Estimates from a network trained on simulations for real and hypothetical materials:

We ran ML-r2SCAN on a neutral vanadium monovacancy (v_V) in monoclinic FeVO5 (space group #15) (vanadium chemical potential at its upper limit) and found that its energy of formation is 10.9 eV.

When a neutral Hf monovacancy (VHf) in orthorhombic HfTaMn (space group #74) (hafnium chemical potential at its upper limit) is calculated with ML-r2SCAN, the energy of formation is 4.1 eV.

We ran ML-r2SCAN+rVV10 on a neutral Cl monovacancy (VCl) in tetragonal CsSn2Cl5 (space group #140) (chlorine chemical potential at its upper limit) and found that its energy of formation is 3.3 eV.

When a neutral O vacancy in Rb2Ni3O7 (space group P-1) (O-rich) is calculated with ML-r2SCAN, the energy of formation is 0.9 eV.

We ran ML-r2SCAN on a neutral S monovacancy (VS) in monoclinic CsAsS3 (space group #4) (sulfur chemical potential at its upper limit) and found that its energy of formation is 0.5 eV.

We ran ML-r2SCAN on a neutral O monovacancy (VO) in monoclinic Cs2Sb4O11 (space group #12) (oxygen chemical potential at its upper limit) and found that its energy of formation is 2.9 eV.

We ran ML-r2SCAN+rVV10 on a neutral Si vacancy in KBa2BiSi2 (space group P-3m1) (Si-rich) and found that its energy of formation is 1.2 eV.

When a neutral Pd monovacancy (VPd) in orthorhombic CrPdPt3 (space group #47) (palladium chemical potential at its upper limit) is calculated with ML-r2SCAN, the energy of formation is 1.3 eV.

We ran ML-r2SCAN on a neutral Ti monovacancy (VTi) in orthorhombic TiNbPd4 (space group #47) (titanium chemical potential at its upper limit) and found that its energy of formation is 2.8 eV.

When a neutral Se monovacancy (VSe) in monoclinic Sr8Bi3AsSe2 (space group #11) (selenium chemical potential at its upper limit) is calculated with ML-r2SCAN, the energy of formation is 4.9 eV.

We ran ML-r2SCAN+U on a neutral O monovacancy (VO) in triclinic Fe10O11 (space group #2) (oxygen chemical potential at its upper limit) and found that its energy of formation is 3.8 eV.

When a neutral Si vacancy in Rb6Fe6SnSi17O48 (space group P1) (Si-rich) is calculated with ML-r2SCAN+U, the energy of formation is 12.6 eV.